Surrogate-model predictions

- monoclinic HfO2, Be interstitial paired with an interstitial C atom at nearest-neighbour distance: surrogate HSE06 (remark: shallow levels aren't counted) distance of the +6/+2 level below the conduction band 3.33 eV
- theta-Al2O3, nearest-neighbour pair of Na occupying one Al site and N at a site normally held by O: surrogate HSE06 binding energy (positive if they attract) (between neutral defects) 2.4 eV
- 4H-SiC [P63mc], Se in place of one C atom next to a Ni_i interstitial: surrogate HSE06 (remark: shallow levels aren't counted) transition level above valence band (+1/0) 2.55 eV
- C [Fd-3m], 1NN complex of one F atom in place of a host C atom with the P-on-C substitution: ML-estimated HSE06 Fermi-level-dependent binding energy at the valence band's top -1.04 eV
- HfZrO4 [Pc], Li on Hf's site next to Y on Zr's site, an ordered alloy: ML-HSE06 (remark: shallow levels aren't counted) -2/-4 charge-state transition energy above the VBM 1.92 eV
- hafnon, HfSiO4, Ga substituting for Si and substitutional Y on the Hf site on neighbouring sites: ML-HSE06 stabilization energy of the pair in Ga_Si(+1) + Y_Hf(0) → Ga_Si–Y_Hf(+1) 0.4 eV
- α-quartz SiO2 [P3221], first-neighbour pair formed by the F_i defect and Li at an interstitial site: surrogate HSE06 (remark: shallow levels aren't counted) (0/-2) level measured from the valence band maximum 7.61 eV
- wurtzite GaN, Cl replacing a N atom paired with La at a Ga site: ML-estimated HSE06 (remark: shallow levels aren't counted) (+2/0) level measured from the valence band maximum 3.03 eV
- hexagonal BN, Lu on the B sublattice directly beside Be on the B sublattice: ML-HSE06 (remark: shallow levels aren't counted) E(0/-1) − E_VBM 2.23 eV
- WSe2, Fe_i in the +2 charge state, bulk 2H: ML-HSE06 migration barrier 0.97 eV
- wurtzite AlN, As_N-Sn_Al pair: ML-predicted HSE06 binding energy of the complex formed via As_N(+2) + Sn_Al(+1) → As_N–Sn_Al(+3) -0.9 eV